Output of a DFT surrogate for materials that may not exist (not simulated directly).

Calculations on amorphous Zn57As31W12 oxide with ML-r2SCAN+rVV10 (remark: a learned potential made the glass) yield a formation energy of -1.7 eV atom⁻¹. Calculations on Sn–In–Te glass (27 at.% Sn, 12 at.% In and 61 at.% Te) with ML-r2SCAN+rVV10 (remark: a learned potential made the glass) yield a formation energy of -0.1 eV atom⁻¹. Calculations on Ge–Si–Te–Se glass (56 at.% Ge, 2 at.% Si, 16 at.% Te and 26 at.% Se) with ML-r2SCAN+rVV10 (remark: a learned potential made the glass) yield a formation energy of 0.0 eV atom⁻¹. With ML-r2SCAN+rVV10, we obtain for glassy Ti–Ge–Si (68 at.% Ti, 24 at.% Ge and 8 at.% Si) (remark: a learned potential made the glass) a formation energy of -0.5 eV atom⁻¹.